Estimates for ideal, clean interfaces

Task: estimate the ML-r2SCAN+rVV10 result for α-Ga(001) deposited on hexagonal Hf5Ge3(0001).
Answer: work per unit area to separate the interface into two free surfaces 3.27 J/m2

Q: What does ML-r2SCAN+rVV10 give for tetragonal NbAs(001) deposited on monoclinic CoGe(100)?
A: The work per unit area to separate the interface into two free surfaces is 3.77 J/m2.

Q: What does ML-r2SCAN+rVV10 give for Fd-3m YPt2(100) on Pm-3m ScPt3(100)?
A: The work per unit area to separate the interface into two free surfaces is 3.68 J/m2.

Q: What does ML-r2SCAN+rVV10 give for cubic InP(110) deposited on cubic RbI(110)?
A: The work per unit area to separate the interface into two free surfaces is 0.32 J/m2.

Q: What does ML-r2SCAN+rVV10 give for ζ-Fe2N-type W2C(111) deposited on cubic ZrC(100)?
A: The work per unit area to separate the interface into two free surfaces is 3.45 J/m2.

Task: estimate the ML-r2SCAN+rVV10 result for Pm-3n Mo3Si(111) on Fm-3m Pb(111).
Answer: work per unit area to separate the interface into two free surfaces 2.56 J/m2

Task: estimate the ML-r2SCAN+rVV10 result for Pm-3m YPt3(111) on Pm-3m Ti3AlC(100).
Answer: work per unit area to separate the interface into two free surfaces 3.6 J/m2

Q: What does ML-r2SCAN+rVV10 give for cubic TiIr3(100) deposited on pyrite CuS2(100)?
A: The work per unit area to separate the interface into two free surfaces is 3.17 J/m2.

Task: estimate the ML-r2SCAN+rVV10 result for monoclinic Ir4Si5(001) deposited on TaN(10-11) [P-6m2].
Answer: work per unit area to separate the interface into two free surfaces 3.76 J/m2

Q: What does ML-r2SCAN+rVV10 give for hexagonal Hf5Ge3(10-10) deposited on cubic ZrRu(110)?
A: The work per unit area to separate the interface into two free surfaces is 4.27 J/m2.

Task: estimate the ML-r2SCAN+rVV10 result for hexagonal NbSe2(0001) deposited on cubic HoTe(100).
Answer: work per unit area to separate the interface into two free surfaces 1.14 J/m2

Q: What does ML-r2SCAN+rVV10 give for hexagonal Dy(10-10) deposited on full-Heusler Co2FeAl(100)?
A: The work per unit area to separate the interface into two free surfaces is 3.61 J/m2.

Q: What does ML-r2SCAN+rVV10 give for hexagonal close-packed Os(0001) deposited on cubic Co2MnSi(211)?
A: The work per unit area to separate the interface into two free surfaces is 4.82 J/m2.

Task: estimate the ML-r2SCAN+rVV10 result for the Mo(110)–SrO(001) interface (remark: this method failed a lab check: a work of adhesion's change between two substrates).
Answer: reversible work per unit area to separate the interface into two free surfaces 1.14 J/m2

Q: What does ML-r2SCAN+rVV10 give for hexagonal Pt2B(0001) deposited on tetragonal TiAl3(112)?
A: The work per unit area to separate the interface into two free surfaces is 4.1 J/m2.

Q: What does ML-r2SCAN+rVV10 give for P4/mmm CoPt(001) on Ibam SiSe2(110) (remark: this method failed a lab check: work of separation)?
A: The work per unit area to separate the interface into two free surfaces is 1.26 J/m2.

Task: estimate the ML-r2SCAN+rVV10 result for tetragonal CdGeAs2(101) deposited on monoclinic As2Te3(201).
Answer: work per unit area to separate the interface into two free surfaces 0.34 J/m2

Task: estimate the ML-r2SCAN+rVV10 result for rhombohedral LiPb(10-11) deposited on orthorhombic Ca2Si(001) (remark: this method failed a lab check: work of separation).
Answer: work per unit area to separate the interface into two free surfaces 1.1 J/m2

Q: What does ML-r2SCAN+rVV10 give for β-DyH2(111) deposited on palmierite-type Sr3V2O8(0001) (remark: this method failed a lab check: work of separation)?
A: The work per unit area to separate the interface into two free surfaces is 0.63 J/m2.

Task: estimate the ML-r2SCAN+rVV10 result for cubic InSb(110) deposited on tetragonal SnO2(110).
Answer: work per unit area to separate the interface into two free surfaces 1.06 J/m2

Task: estimate the ML-r2SCAN+rVV10 result for tetragonal YB4(001) deposited on cubic BaS(100) (remark: this method failed a lab check: work of separation).
Answer: work per unit area to separate the interface into two free surfaces 1.6 J/m2

Q: What does ML-r2SCAN+rVV10 give for cubic MgTe2(100) deposited on rhombohedral BaNiF6(10-10)?
A: The work per unit area to separate the interface into two free surfaces is 0.99 J/m2.

Q: What does ML-r2SCAN+rVV10 give for P63/mmc Ru(10-10) on P-6m2 TaN(11-20)?
A: The work per unit area to separate the interface into two free surfaces is 4.38 J/m2.

Task: estimate the ML-r2SCAN+rVV10 result for Pbcm PbO(100) on P3121 GeO2(10-10).
Answer: work per unit area to separate the interface into two free surfaces 0.97 J/m2